Machine-learning estimates, not calculations

Crystal, Symmetry, System, Method, Binding energy (positive if they attract) (Fermi level at mid-gap) [eV]
HfZrO4, Pc, "In replacing a Zr atom paired with Ta at a Zr site, an ordered alloy", estimated HSE06, 0.24